Estimates, from a fitted model

compound | ML-estimated linear thermal expansion coefficient [10⁻⁶/K]
NaP$_4$BrO$_6$: 24.3
Ho2TiO5: 7.9
Ti$_{5.024}$Si$_{2.44}$Al$_{0.5038}$Ga$_{0.0322}$: 10.4
P21/c Na7V8Cr7O34: 11.6
PrY$_2$Ag$_3$Sn$_3$: 14.9
P6$_3$/mmc Ti$_3$Si$_{0.35}$Ge$_{0.65}$C$_2$: 9.1
Zr2SbP: 9.6
SmNbB$_4$: 6.9